Neural-network predictions for materials that may not exist.

formula  symmetry  theory  remark  result
junction between ZnMgTe (Zn fraction 0.75) and In0.1875Al0.25Ga0.5625Sb, (001) orientation, at the in-plane lattice constant of GaSb  -  ML-HSE06 + SOC  this method failed a lab check  conduction band lineup (second layer measured from the first layer) -0.44 eV
Mg7MnAg16Ge8Se32 (102)  P-4  ML-DFT (r2SCAN)  -  γ_surf 0.43 J/m2